# Output of a DFT surrogate for possibly hypothetical materials

* BaGe3Fe2Te2O12 (space group P-3m1): ML-r²SCAN shear modulus 32.8 GPa
* Al4CuPd2 (space group R-3m): ML-r²SCAN+rVV10 bulk modulus 139 GPa
* Ba2Sr2SnS5 (space group Fmmm): ML-r²SCAN+rVV10 hole mass 0.86 m_e
* Y2OS2 (space group Immm): ML-HSE06+D3 predicted band gap 3.21 eV
* C7H4OCl2 (space group P21): ML-r²SCAN+rVV10 hole mass 5.9 m_e
* Fm-3m Pt(111) on P4mm BaTiO3(100): ML-r²SCAN+rVV10 with HSE06 band edges (remark: this method failed a lab check) electron barrier 0.60 eV
* LaIrGa (space group P-62m), (10-10) surface: ML-r²SCAN surface energy 1.16 J/m²
* PtSi on GaN(000-1): ML-r²SCAN interface energy 1.09 J/m²
* W(110) in contact with LiTaO3(11−20) (lithium niobate type): ML-r²SCAN+rVV10 with HSE06 band edges electron barrier 1.25 eV
* MgTlKF6 (space group Imma): ML-r²SCAN hole mass 5.6 m_e
* CsBi2F8 (space group P-3): ML-r²SCAN energy of formation -2.51 eV per atom
* AgPt5Sc4 (space group P4/mmm): ML-r²SCAN predicted band gap 0.00 eV